Values estimated by a neural network for known or invented materials (not simulated directly):

Calculations on orthorhombic SnRu₃Al₂ (Cmmm, #65) with ML-DFT (r2SCAN) yield a Debye temperature θ_D of 483 K.
With ML-DFT (r2SCAN), we obtain for orthorhombic Ti₉Al₆Ge₂As₅W (C222, #21) a Debye temperature θ_D of 486 K.